- β-Al0.75Ga1.25O3/β-Al1.25In0.25Ga0.5O3 on β-AlGaO3(001): an ML model of a dielectric-dependent hybrid with spin–orbit coupling (remark: this method failed a lab check) electron barrier from the first layer into the second 0.0 eV
- BaAgCrF6 (P21/c): ML-r2SCAN+U hole mass 20 m_e
- (Be,Mo)O_x-inserted amorphous SiO₂/HfO₂ (inserted cations: 50% Be, 50% Mo): ML-r2SCAN (remark: a learned potential made the glass; this method failed a lab check; the HfO2 is largely crystalline) threshold shift -0.02 V
- Fe2TeO5 (Cmcm), (010) surface: ML-r2SCAN ionization energy 6.0 eV
- 1L SnSe/Sn(101) interface: ML-r2SCAN+rVV10 unrelaxed work of separation 0.5 J/m²
- TiTa₂CO₂ (#38): ML-r2SCAN shear modulus 161 GPa
- Rb2Li4TiPo2Br18 (I-4): ML-r2SCAN+rVV10 predicted band gap 2.3 eV
- YRuAs₂ (#63): ML-r2SCAN bulk modulus 119 GPa
- Cu₃InO₃ (#52): ML-r2SCAN and r2SCAN+rVV10 static permittivity 11
- CaAg₆F₈ (#148), (10-14) slab: ML-r2SCAN ionization energy 6.2 eV
- amorphous Si12Sr6Te46Se36: ML-r2SCAN with HSE06's shift (remark: a learned potential made the glass; this method failed a lab check) predicted Tauc gap 0.9 eV
- Ca2CoAs2 (Ibam), at 300 K: ML-r2SCAN isotopically pure lattice thermal conductivity 3 W/(m K)
- YTaGa₂Pd₂ (#191), (10-10) slab: ML-RPBE adsorption energy of CH3 by RPBE 0.3 eV
- interface of Si₀.₀₆₂₅Ge₀.₉₃₇₅ with Si₀.₇₅Ge₀.₂₅ (substrate: Si(001)): ML-HSE06 with spin–orbit coupling (remark: this method failed a lab check) hole barrier from the first layer into the second 0.7 eV
- Cs₂HfTe₃O₁₂ (#166): ML-r2SCAN predicted band gap 2.4 eV
- Nb (Im-3m), dilute Ge solute: ML-r2SCAN heat of solution from its element -1.0 eV